Machine-learning estimates for known or invented materials (not first-principles results):

ML-HSE06 gives the (331) surface of LiVOsGe (space group F-43m) (from the bulk band edges) a valence band maximum below the vacuum level of 3.78 eV.